Surrogate-model predictions

ML-r2SCAN+rVV10 gives Ti₅Te₄ (100) [I4/m] on a CaSb₂O₆ (101̄1) [P3̄1m] substrate (remark: this method failed a lab check: work of separation) a separation work of 1.3 J m-2.

ML-r2SCAN+rVV10 predicts that P6/mmm ThIr5(10-10) on I4/mcm Ta2Si(112) has a separation work of 6.2 J m-2.

ML-r2SCAN+rVV10 predicts that P6/mmm AlB2(10-11) on Ia-3 Mg3P2(110) (remark: this method failed a lab check: work of separation) has a separation work of 1.3 J m-2.

ML-r2SCAN+rVV10 predicts that Im-3m Li(111) on Fm-3m Al(110) has a separation work of 1.6 J m-2.

ML-r2SCAN+rVV10 predicts that KMgF₃ (100) [Pm3̄m] on a Bi₂SiO₅ (100) [Cmc2₁] substrate has a separation work of 1 J m-2.

ML-r2SCAN+rVV10 predicts that NbB₂ (0001) [P6/mmm] on a KLaTe₂ (0001) [R3̄m] substrate (remark: this method failed a lab check: work of separation) has a separation work of 0.5 J m-2.

ML-r2SCAN+rVV10 gives ZrSiSe (001) [P4/nmm] on a CaTiO₃ (010) [Pnma] substrate (remark: this method failed a lab check: work of separation) a separation work of 0.5 J m-2.

ML-r2SCAN+rVV10 gives Rh(111) on ZnF2(110) (rutile structure) (remark: this method failed a lab check: a work of adhesion's change between two substrates) an ideal work of separation (W_sep) of 0.8 J m-2.